Machine-learning estimates, not calculations

c-BN, gallium–titanium complex (Ga_{B}–Ti_{B})
functional: surrogate HSE06
remark: shallow levels aren't counted
(1+/0) CTL above the VBM: 3.78 eV

tetragonal rutile SnO₂, manganese–phosphorus complex (Mn_{Sn}–P_{Sn})
functional: ML-estimated HSE06
pairing energy (Fermi energy at mid-gap, positive if bound): 0.31 eV

β-Si3N4 (P63/m), Se on N's site next to Te on N's site
functional: ML-estimated HSE06
pairing energy (Fermi energy at the conduction band edge, positive if bound): 0.08 eV

CuAu-type In₀.₅Ga₀.₅As, lithium–chlorine complex (Li_{Ga}–Clᵢ), atomically ordered alloy
functional: surrogate HSE06
pairing energy ((Li_{Ga}–Clᵢ)¹⁻ formed from Li_{Ga}²⁻ + Clᵢ¹⁺, positive if bound): 1.3 eV

zincblende ZnSe, migration of the Fe_{Zn}–V_{Zn} pair, doubly negative
functional: ML-estimated HSE06
migration barrier: 1.31 eV

bulk 2H-MoS₂, scandium interstitial migration, triply positive
functional: estimated r2SCAN
migration barrier: 1.32 eV

monoclinic InGaZnO₄ (indium gallium zinc oxide) (P2/m), barium–hafnium complex (Ba_{Zn}–Hf_{In}), atomically ordered alloy
functional: estimated HSE06
pairing energy (neutral defects, positive if bound): 0.19 eV

B4 ZnO, lithium–sodium complex (Li_{Zn}–Naᵢ)
functional: ML-HSE06
pairing energy ((Li_{Zn}–Naᵢ)⁰ formed from Li_{Zn}¹⁻ + Naᵢ¹⁺, positive if bound): 0.83 eV